Estimates from a network trained on simulations for possibly hypothetical materials (not first-principles results)

Within ML-DFT (r2SCAN), Ba8Bi8RuAu2 [P4/m] is found to have a resistivity ρ at 300 K of 147 μΩ-cm.